amorphous Pd60Ti40 oxide was studied in ML-r²SCAN+rVV10 (remark: a learned potential made the glass), where its mass per unit volume equals 5.19 g cm⁻³.